Surrogate-model predictions

a hexagonal YGa$_2$(0001)/hexagonal Ti(10-10) stack was studied in ML-r2SCAN+rVV10, where its ideal work of separation equals 3.31 J m-2. Within ML-r2SCAN+rVV10, a hexagonal MoC(11-20)/WC-type ZrTe(10-10) stack is found to have an ideal work of separation of 1.28 J m-2. Within ML-r2SCAN+rVV10, Pbcn FeAl3Si2(001) on P63/mmc Er(0001) is found to have an ideal work of separation of 3.23 J m-2. Within ML-r2SCAN+rVV10, P63/mmc La(0001) on R-3m RbLaSe2(0001) (remark: this method failed a lab check: work of separation) is found to have an ideal work of separation of 0.21 J m-2. a hcp Os(10-11)/rock-salt KI(100) stack was studied in ML-r2SCAN+rVV10 (remark: this method failed a lab check: work of separation), where its ideal work of separation equals 0.79 J m-2. Within ML-r2SCAN+rVV10, a L12 CuAu$_3$(110)/hexagonal La(0001) stack is found to have an ideal work of separation of 3.38 J m-2. a hexagonal TaB$_2$(10-11)/η′-Cu$_6$Sn$_5$(001) stack was studied in ML-r2SCAN+rVV10, where its ideal work of separation equals 2.05 J m-2. an orthorhombic Ru$_2$Si(100)/orthorhombic PdP$_2$O$_6$(210) stack was studied in ML-r2SCAN+rVV10 (remark: this method failed a lab check: work of separation), where its ideal work of separation equals 2.19 J m-2. a Hf(0001)/Y$_2$Si$_2$O$_7$(111) stack was studied in ML-r2SCAN+rVV10 (remark: this method failed a lab check: a work of adhesion's change between two substrates), where its ideal work of separation equals 1.64 J m-2. Within ML-r2SCAN+rVV10, P4/nmm TaMoN(001) on 6H SiC(10-10) (remark: this method failed a lab check: work of separation) is found to have an ideal work of separation of 2.07 J m-2. Within ML-r2SCAN+rVV10, I4/mcm Ba3TiS5(001) on P4/nmm SnO(001) is found to have an ideal work of separation of 0.48 J m-2. Within ML-r2SCAN+rVV10, a monoclinic Pd$_5$B$_2$(100)/trigonal BaSb$_2$O$_6$(10-11) stack (remark: this method failed a lab check: work of separation) is found to have an ideal work of separation of 1.2 J m-2.